Neural-network predictions for real and hypothetical materials

When Cu2GeO3 in Cmc21, #36 is calculated with ML-r2SCAN meta-GGA, the refractive index is 2.3.
We ran ML-r2SCAN meta-GGA on Ti3O2Se in P63/mmc, #194 and found that its resistivity times mean free path along best axis is 18 ×10⁻¹⁶ Ω m².